Estimated by a model fitted to DFT

Q: What does surrogate HSE06 give for a pair made of a La substitutional on Ga and a Si substitutional on N (La_{Ga}–Si_{N}) in wurtzite gallium(III) nitride (remark: shallow levels aren't counted)?
A: The transition level above valence band (+1/0) is 1.33 eV.

Task: estimate the ML-estimated HSE06 result for a pair made of a Fe substitutional on Al and an Al vacancy (Fe_{Al}–V_{Al}) in w-aluminum nitride (remark: shallow levels aren't counted).
Answer: transition level above valence band (-3/-4) 5.04 eV

Q: What does estimated HSE06 give for a pair made of Si on the C site and a Mn interstitial defect (Si_{C}–Mn_{i}) in 4H-silicon carbide (P6_3mc, No. 186) (remark: shallow levels aren't counted)?
A: The transition level above valence band (+1/0) is 2.47 eV.

Task: estimate the surrogate HSE06 result for a pair made of a Cl interstitial defect and a N interstitial defect (Cl_{i}–N_{i}) in c-indium(III) oxide (remark: shallow levels aren't counted).
Answer: transition level above valence band (+2/0) 1.6 eV

Task: estimate the ML-estimated HSE06 result for a pair made of a Mo substitutional on Hf and a Zr substitutional on Hf (Mo_{Hf}–Zr_{Hf}) in monoclinic hafnia (P2_1/c, No. 14) (remark: shallow levels aren't counted).
Answer: transition level above valence band (+1/0) 3.23 eV

Task: estimate the surrogate HSE06 result for a pair made of a La substitutional on Ga and a Ni interstitial defect (La_{Ga}–Ni_{i}) in monoclinic gallium(III) oxide (remark: shallow levels aren't counted).
Answer: transition level above valence band (+2/+1) 2.52 eV

Q: What does estimated HSE06 give for a pair made of a Ti substitutional on Zn and a Li interstitial defect (Ti_{Zn}–Li_{i}) in zinc-blende ZnSe (remark: shallow levels aren't counted)?
A: The transition level above valence band (+2/+1) is 1.11 eV.

Task: estimate the estimated HSE06 result for a pair made of a Fe interstitial defect and a H interstitial defect (Fe_{i}–H_{i}) in 2H-tungsten disulphide (P6_3/mmc, No. 194) (remark: shallow levels aren't counted).
Answer: transition level above valence band (+1/0) 1.06 eV

Task: estimate the ML-HSE06 result for a pair made of a Be substitutional on Si and a Mg substitutional on Si (Be_{Si}–Mg_{Si}) in beta-silicon nitride (remark: shallow levels aren't counted).
Answer: transition level above valence band (-3/-4) 3.06 eV

Task: estimate the surrogate HSE06 result for a pair made of substitutional C and a Cr interstitial defect (C_{Ge}–Cr_{i}) in germanium-I (remark: shallow levels aren't counted).
Answer: transition level above valence band (+1/0) 0.49 eV

Q: What does estimated HSE06 give for a pair made of a Ti substitutional on Zr and a W substitutional on Zr (Ti_{Zr}–W_{Zr}) in monoclinic zirconium dioxide (P2_1/c, No. 14) (remark: shallow levels aren't counted)?
A: The transition level above valence band (0/-1) is 3.8 eV.

Q: What does surrogate HSE06 give for P on Zr's site next to Si on Hf's site in HfZrO4 (Pc) (an ordered alloy) (remark: shallow levels aren't counted)?
A: The transition level above valence band (+2/+1) is 0.9 eV.

Q: What does ML-estimated HSE06 give for a pair made of a vanadium interstitial defect and a vanadium interstitial defect in diamond cubic silicon (remark: shallow levels aren't counted)?
A: The transition level above valence band (+1/0) is 0.73 eV.

Task: estimate the ML-HSE06 result for a pair made of a La substitutional on Cu and a W substitutional on Cu (La_{Cu}–W_{Cu}) in cuprite (copper(I) oxide) (remark: shallow levels aren't counted).
Answer: transition level above valence band (+1/0) 1.67 eV

Task: estimate the estimated HSE06 result for a pair made of a C substitutional on O and a Zn substitutional on Si (C_{O}–Zn_{Si}) in α-quartz silicon dioxide (P3_221, No. 154) (remark: shallow levels aren't counted).
Answer: transition level above valence band (+2/+1) 2.67 eV

Q: What does estimated HSE06 give for a pair made of a F substitutional on O and an In substitutional on Mg (F_{O}–In_{Mg}) in periclase (magnesia) (remark: shallow levels aren't counted)?
A: The transition level above valence band (+1/0) is 5.73 eV.